The ML-estimated hardness of YbMnFeCoNi is on the order of 2.2 gigapascals.